Surrogate-model predictions

[ML-estimated r2SCAN+rVV10] In(110) [I4/mmm] grown on LaCd(110) [Pm3̄m]: interfacial work of separation = 1.73 J m-2
[ML-estimated r2SCAN+rVV10] P6/mmm MgB2(0001) on P2/c GdTaO4(001) (remark: this method failed a lab check: work of separation): interfacial work of separation = 1.42 J m-2